Approximate values from a learned model.

Q: What does ML-r²SCAN give for the zirconium gold antimonide Zr6AuSb2 (P-62m)?
A: The mean interband ε2 from 800 to 2500 nm is 31.5.

Q: What does ML-r2SCAN+rVV10 shifted to the HSE06 gap give for Br12Ca2CsFr3Pb2 (P21212)?
A: The efficiency of an ideal solar cell 0.5 μm thick by direct absorption is 0.0 %.

Task: estimate the ML-HSE result for ordered Mg0.5Hg0.5Te(11-20) (R3m) (from the bulk band edges).
Answer: electron affinity 4.62 eV

Task: estimate the ML-r²SCAN result for Ca2In3P (R-3m).
Answer: elastic constant (C44) 24.1 GPa

Task: estimate the ML-r2SCAN+U result for ZnZrF6 (zinc hexafluorozirconate) (R-3) (absolute temperature 300 K).
Answer: four phonon percent of heat carrying phonons scattering 23.6

Task: estimate the ML-r²SCAN result for intermetallic GaCu3Sn4Pt6 (P4/mmm).
Answer: daylight through a 10 nm film 27.7 %

Task: estimate the ML-r²SCAN result for the strontium zirconium antimonide Sr2Zr6Sb (P-1).
Answer: reflectance (633 nm) 53.2 %

Q: What does ML-r2SCAN+rVV10 shifted to the HSE06 gap give for Bi3ScO6 (R-3)?
A: The refractive index at long wavelengths is 2.30.

Task: estimate the ML-r²SCAN result for intermetallic ZrCa2 (Fddd).
Answer: colour CIELAB (L*) 81.4

Q: What does ML-r2SCAN+U give for the cesium calcium vanadium fluoride Cs2CaVF6 (R-3m)?
A: The hole density of states mass is 37.1 m_e.

Q: What does ML-r²SCAN give for intermetallic Sc4Rh2Zn5 (P2/m)?
A: The unscreened plasma energy of free electrons is 3.92 eV.

Q: What does ML-r2SCAN+rVV10 with HSE06 band edges give for O on Ir's site in IrSb3O6 (Cm) (remark: further charges may be stable)?
A: The transition level below conduction band (+1/0) is 1.89 eV.

Task: estimate the ML-r2SCAN shifted to the HSE06 gap result for BiHOS (P21/m).
Answer: onset of direct absorption at 1 per μm 2.69 eV

Task: estimate the ML-r²SCAN result for the gadolinium indium nitride Gd3InN (Pm-3m).
Answer: net magnetic moment 2.283 μB per atom

Q: What does ML-HSE give for ordered Mg0.25Zn0.75Te(001) (I-42m) (from the bulk band edges)?
A: The electron affinity is 3.21 eV.

Task: estimate the ML-r²SCAN result for intermetallic LaSc7Ru2W14 (Cmmm).
Answer: reflectance (633 nm) 57.4 %

Task: estimate the ML-r2SCAN shifted to the HSE06 gap with spin–orbit coupling result for Tl4ICl3 (Cmmm).
Answer: onset of direct absorption at 10 per μm 3.44 eV

Q: What does ML-r²SCAN give for LaAl2 (lanthanum dialuminide) (P3m1)?
A: The permittivity at 633 nm (ε1) is -1.6.

Q: What does ML-r2SCAN+rVV10 give for the rubidium platinum rhodium selenide RbPt2RhSe6 (P-31m) (absolute temperature 300 K)?
A: The lattice thermal conductivity (c) is 0.57 W/(m K).

Task: estimate the ML-r2SCAN shifted to the HSE06 gap with spin–orbit coupling result for Cs4Hf2I2Br5Cl5 (I4mm).
Answer: direct absorption at 589 nm 0.0 per μm

Task: estimate the ML-r²SCAN result for LaCoIn2 (Cmcm).
Answer: absorption of a small sphere in water (400 to 700 nm) 12.3 μm²/μm³

Task: estimate the ML-r2SCAN+rVV10 result for BrF6IO2 (P4/mmm).
Answer: isochoric specific heat at 298 K 0.582 J/(g K)

Q: What does ML-r2SCAN with HSE06 band edges give for a H interstitial defect (H_{i}) in F6SbY (R-3) (under the most favorable growth conditions for the defect) (remark: further charges may be stable)?
A: The formation energy with Fermi level at valence band top (charge -1) is 5.11 eV.

Q: What does ML-r2SCAN+rVV10 give for Al4Sb3As (P-43m) (at 300 K)?
A: The frequency below which heat is carried (90%) is 96 cm-1.